Surrogate-model predictions

{"compound": "monoclinic HfO2", "system": "phosphorus–strontium complex (P_Hf–Sr_Hf)", "method": "ML-predicted hybrid DFT (HSE06)", "remark": "shallow levels aren't counted", "E(+/-) - E_VBM [eV]": 1.26}
{"compound": "wurtzite GaN", "space_group": "P63mc", "system": "Mn on Ga's site next to Na on Ga's site", "method": "ML-estimated hybrid DFT (HSE06)", "remark": "shallow levels aren't counted", "E(+/0) - E_VBM [eV]": 0.38}
{"compound": "HfZrO4", "space_group": "Pc", "system": "La on Zr's site next to Ta on Zr's site, an ordered alloy", "method": "ML-estimated hybrid DFT (HSE06)", "remark": "shallow levels aren't counted", "E(2+/+) - E_VBM [eV]": 0.42}
{"compound": "4H-SiC", "space_group": "P63mc, No. 186", "system": "titanium–tungsten complex (Ti_C–W_C)", "method": "surrogate hybrid DFT (HSE06)", "remark": "shallow levels aren't counted", "E(3+/2+) - E_VBM [eV]": 0.18}
{"compound": "ZnGaInO4", "space_group": "P2/m, No. 10", "system": "substitutional beryllium on the gallium site complexed with vanadium at an interstitial site, atomically ordered alloy", "method": "ML-predicted hybrid DFT (HSE06)", "remark": "shallow levels aren't counted", "E(+/0) - E_VBM [eV]": 2.96}
{"compound": "wurtzite AlN", "space_group": "P63mc, No. 186", "system": "sulfur–manganese complex (S_N–Mn_i)", "method": "estimated hybrid DFT (HSE06)", "remark": "shallow levels aren't counted", "E(3+/2+) - E_VBM [eV]": 1.31}
{"compound": "rhombohedral perovskite AlLaO3", "system": "beryllium–lithium complex (Be_Al–Li_La)", "method": "ML-hybrid DFT (HSE06)", "remark": "shallow levels aren't counted", "E(0/-) - E_VBM [eV]": 0.71}
{"compound": "α-Al2O3", "space_group": "R-3c", "system": "C on O's site next to I on O's site", "method": "ML-estimated hybrid DFT (HSE06)", "remark": "shallow levels aren't counted", "E(3+/+) - E_VBM [eV]": 2.57}